Values estimated by a neural network for materials that may not exist (not first-principles results)

WSF4 in Pca21, #29, (101) slab, from the bulk band edges
functional: ML-DFT-HSE06
ionization energy: 9.21 eV

TiVO4(NO3) in Pmm2, (110) surface, from the bulk band edges
functional: ML-DFT-HSE06
ionization energy: 9.13 eV

GaFeNbO6 in P42nm, (110) surface, from the bulk band edges
functional: ML-DFT-HSE06
ionization energy: 7.82 eV

Ba2MgWO6 (barium magnesium tungstate) in Fm-3m, #225, (110) slab, from the bulk band edges
functional: ML-DFT-HSE06
ionization energy: 6.96 eV